1. amorphous Y55La24Ta13Sc8 oxide: an ML model of a learned potential mass density ρm 5.61 g/cm³